Estimates, from a fitted model

# ML-estimated highest phonon frequency [cm-1]; ML-estimated volume per atom [Å³]; ML-estimated bulk modulus B [gigapascals]; ML-estimated Debye characteristic temperature [K]
YKTe$_4$O$_{10}$ is 787 16.90 36.5 257
K$_3$H$_6$AsO$_7$ is 2621 12.31 26.6 320
BrH$_4$ClO$_4$ is 3065 12.78 12.0 208
La2Nd4TiNi3O14 is 731 12.57 152 428
V$_4$Se$_8$Al is 376 19.73 86 295
Bi$_3$K is 109 33.6 31.5 116
CsHSe$_5$ is 1024 28.4 11.5 132
CdSc$_2$RbSbS$_7$ is 392 24.4 40.9 249